These calculated values have been blurred a little, so none is exact.

Based on approximate r²SCAN (Ansatz, on VASP's structure, spin orbit: False), the segregation energy relative to the bulk for a-Pt₀.₅₀Si₀.₅₀/Si interface model 1 with Sb_Si in plane 5 (site 1, 4 Si in the first shell) is estimated at about -0.39 eV.
Approximate HSE puts the impurity transfer energy from bulk GaN to bulk In₀.₂₅Ga₀.₇₅N for aluminum substituted for gallium or indium at the interface between In₀.₂₅Ga₀.₇₅N and the GaN(0001) substrate (2.85×10¹⁴ per cm²) at about -0.1 eV.
The value we adopt for the approximate HSE binding energy E_b (energy cost of separating the pair) for Ge(Si)⁻ + Sn(Si)⁻ ⇌ (Ge(Si)–Sn(Si))²⁻ of tin incorporated on the silicon sublattice paired with germanium incorporated on the silicon sublattice (Sn(Si)–Ge(Si)) in alpha-quartz SiO₂ (P3₂21) (remark: the host may rearrange around Ge_Si–Sn_Si(-2); a lower state of Ge_Si–Sn_Si(-2) may be missing) is 0.79 eV.
For a system consisting of a vacancy of B next to interstitial H in cubic BAs (F-43m) (remark: at or just beyond a band edge in HSE06), the approximate HSE E_c − ε(+/0) is 1.9 eV.
With the approximate HSE06 with spin–orbit coupling functional, the conduction band discontinuity ΔE_c (positive if higher in GaP₀.₅₆₂₅Sb₀.₄₃₇₅) for the InₓGa₁₋ₓP (x = 0.3125)/GaP₁₋ₓSbₓ (x = 0.4375) interface grown on GaAs(001) works out to about 0.32 eV.
Result for amorphous HfO₂ with a FeZr overlayer (remark: a learned potential made the glass), approximate r²SCAN level, work of adhesion W_ad for rigid separation: 3.91 J m⁻².
Our approximate HSE estimate of the binding energy E_b (energy cost of separating the pair) for neutral pair from neutral constituents for magnesium incorporated on the hafnium sublattice paired with fluorine incorporated on the oxygen sublattice (Mg(Hf)–F(O)) in monoclinic HfO₂ (P2₁/c) is 4.7 eV.
Estimated band offset shift (Al₀.₅Ga₀.₅As − GaAs) for phosphorus substituted for arsenic at the interface of Al₀.₅Ga₀.₅As grown on GaAs(001) (1.56×10¹⁴ per cm²) (approximate r²SCAN): about 0.00 eV.
In this work, the metastable E_c − ε(-/2-) for an indium vacancy defect paired with zirconium incorporated on the indium sublattice (Vac(In)–Zr(In)) in bixbyite In₂O₃ at the approximate HSE level is 1.6 eV.
For the binding energy E_b (energy cost of separating the pair) for Vac(O)²⁺ + Vac(O)²⁺ ⇌ (Vac(O)–Vac(O))⁴⁺ for an oxygen divacancy (Vac(O)–Vac(O)) in alpha-quartz SiO₂ (remark: v_O–v_O(+4) may not be converged), the approximate HSE value is 0.83 eV.
In approximate HSE, the ε(+/0) − E_v associated with an oxygen vacancy defect (Vac(O)) in rutile TiO₂ (remark: sensitive to the host's soft mode) is 3.54 eV.
Note that the approximate r²SCAN lowest obtained energy ΔE_min at 4.92 Å defect spacing and charge -3, measured from the closest-pair configuration for lanthanum incorporated on the hafnium sublattice paired with carbon incorporated on the oxygen sublattice (La(Hf)–C(O)) in baddeleyite-type HfO₂ is about -0.5 eV.
For LuTi on amorphous HfO2 (remark: a learned potential made the glass), the approximate r²SCAN work of adhesion W_ad for rigid separation is about 4.64 J m⁻².
Using approximate HSE, we find that the ε(-/2-) − E_v for an aluminum vacancy defect (Vac(Al)) in zinc-blende AlAs (F4̄3m) (remark: v_Al can rearrange into a lower defect) is about 0.90 eV.
We consider titanium incorporated on the hafnium sublattice paired with nitrogen incorporated on the oxygen sublattice (Ti(Hf)–N(O)) in monoclinic HfO₂, for which the approximate PBE0 ε(3+/2+) − E_v is about 2.1 eV.
Modelling C on O's site next to a vacancy of O in HfZrO4 (Pc, an ordered alloy) (remark: the host may rearrange around C_O–v_O(+8); C_O–v_O(+8) may not be converged; the host may rearrange around C_O(+6); C_O(+6) may not be converged) with approximate HSE, one finds that the binding energy E_b (energy cost of separating the pair) for C(O)⁶⁺ + Vac(O)²⁺ ⇌ (C(O)–Vac(O))⁸⁺ is about -0.7 eV.
For the lithium interstitial paired with sulfur incorporated on the oxygen sublattice (Liᵢ–S(O)) in monoclinic Ga₂O₃, approximate HSE gives the metastable ε(2+/+) − E_v as about 0.98 eV.
